Estimates, from a fitted model

ML-estimated Debye characteristic temperature [K]:
GeH8N4, 410
AlTm4Te7 (aluminum thulium telluride), 180
intermetallic Fe1.5Rh0.5, 370
K2MgGe3Se8, 180
Co6Ge4O13, 530
CaLa3H11 (calcium lanthanum hydride), 430
Mn0.08Co0.92NiGe (manganese cobalt nickel germanide), 370
intermetallic TmInPd4 (space group F-43m, cubic), 240
BiNbRh (space group P21/c), 210
ErCo0.96Pt0.04C2 (erbium cobalt platinum carbide), 460
CeCoSi5 (cerium cobalt silicide), 480
intermetallic Li3Cu2, 290
YNi2PGe, 400
Sr2AsO4, 390
V3In2Se2 (vanadium indium selenide), 250
intermetallic YPd (space group Pm-3m, cubic), 250
AgBi, 120
intermetallic Er6Ga16Rh7, 280
CaMo2PO13, 300
MgCu2As2, 270
intermetallic La2Ru3Sn5, 260
intermetallic Mn3SnPd, 280
LaGeRh, 230
MoP4Fe2, 590